Machine-learning estimates, not calculations

Compound, Theory, Work per unit area to separate the interface into two free surfaces [J m⁻²]
RbO(013) [Immm] covered by Ar(111) [Fm-3m], surrogate r²SCAN+rVV10, 0.1